Properties predicted by machine learning for real and hypothetical materials (not simulated directly).

According to ML-r2SCAN+rVV10 with HSE06 band edges, LiI (100) on WSe2 (0001) has a valence band step from the substrate to the film of -1.10 eV.
At the ML-r²SCAN level, CsTi2(PO4)3 (R-3c) shows a hole mass of 2.55 m₀.
At the ML-r²SCAN level, a Sn3Pt gate electrode on SiO2 (remark: a learned potential made the glass) shows a work of separation with slabs frozen at the interface geometry of 0.04 J/m².
According to ML-r²SCAN, RaSr2(O2)3 (P-1) has a heat of formation of -2.06 eV/atom.
According to an ML model of the study of adsorption in HSE06 (starting from r2SCAN's structures), the (001) face of La2OS2 (P21/c) has a ΔE_ads(CO) at the HSE06 level of -0.27 eV.
According to an ML model of a dielectric-dependent hybrid+SOC, β-Al0.75In0.5Ga0.75O3/β-Al0.75Ga1.25O3, (001) orientation, at the in-plane lattice constant of β-Al1.5In0.5O3 (remark: this method failed a lab check) has a conduction band step from the first layer to the second layer of 0.58 eV.
At the ML-r2SCAN+U level, calcium manganese vanadium oxide (Ca2MnVO4) (P2/m) (remark: without LO-TO splitting) shows a highest phonon wavenumber at q = 0 (without LO–TO splitting) of 536 cm^-1.
According to ML-HSE06, a B substitutional on C in C17H22O5S (P1) (remark: further charges may be stable) has a (0/-1) acceptor level above the valence band of 2.63 eV.
According to ML-r²SCAN, the (131) face of Al16AsS15 (Fmm2) has a surface energy σ of 0.63 J/m².
At the ML-r2SCAN+U level, MnGeBO5 (Pnma) shows a compression modulus of 132 GPa.
According to ML-r²SCAN, an OsTi gate electrode on HfSiO4 (remark: a learned potential made the glass; this method failed a lab check) has an effective metal work function of 4.05 eV.
According to ML-r²SCAN, the (12-32) surface of Be3Al2GaAg3Te9 (R-3) has a valence band maximum below the vacuum level of 5.41 eV.
At the ML-r2SCAN+U, with HSE06's ε∞ level, manganese cobalt chromium oxide (Mn2CoCr3O8) (R-3m) shows a static dielectric constant of 9.5.
According to ML-r²SCAN, GaSi5GeH2 (P2/c) has a heat of formation of 0.01 eV/atom.
At the ML-HSE06 level, non-crystalline Ge36Si20Se18Te26 (remark: a learned potential made the glass) shows an estimated energy gap excluding band tails of 1.56 eV.
At the ML-r2SCAN with HSE06 band edges level, a Se substitutional on As in strontium magnesium arsenide (Sr2Mg2As3) (C2/m) (remark: further charges may be stable) shows a (+1/0) donor level above the valence band of 1.01 eV.